Estimates, from a fitted model

ML-estimated direct gap [eV]:
SnPd2Se6, 1.1
monoclinic Hg3As0.83P0.17O4 (P2_1/c), 2.6
In4Hg3Sb4As, 0.25
Co3H2Os2O9, 1.0
C0.99B0.01, 6.3
Rb3N11, 5.7
InLiAs2Se6, 1.7
ZrClO0.3956S0.0344, 1.0